Surrogate-model predictions

Formula, Space group, System, Method, Remark, Result
θ-Al2O3, -, single Al vacancy in the first coordination shell of the Ca_Al substitutional defect, ML-estimated HSE06, shallow levels aren't counted, thermodynamic 0/-1 level above the valence band 1.48 eV
4H-SiC, P63mc, Ge_C-Ge_C complex, ML-predicted HSE06, shallow levels aren't counted, "+2/+1 level, VBM-referenced 0.41 eV"
HfZrO4, Pc, "Ca_Zr-Zn_Zr complex, an ordered alloy", ML-estimated HSE06, shallow levels aren't counted, (-1/-2) level measured from the valence band maximum 1.36 eV
β-Ga2O3, C2/m, Li_Ga-P_Ga pair, surrogate HSE06, shallow levels aren't counted, +2/+1 thermodynamic level (from VBM) 0.8 eV